Compound & Symmetry & Theory & Real permittivity ε′ at 633 nm \\
\hline
Ba$_3$Ca$_2$Co$_5$N$_5$ & Pmm2 & ML-r2SCAN & 5.0 \\
SiCu5Au6 & Immm & ML-r2SCAN & -12.4 \\